Neural-network predictions for possibly hypothetical materials (not calculations):

[ML-r2SCAN meta-GGA] HfO2 with an InSi overlayer (remark: a learned potential made the glass; this method failed a lab check): gate electrode EWF = 3.93 eV
[ML-r2SCAN meta-GGA] Al2O3 with a PdSi overlayer, with 4.5 O/nm² at the interface (remark: a learned potential made the glass; this method failed a lab check): gate electrode EWF = 4.60 eV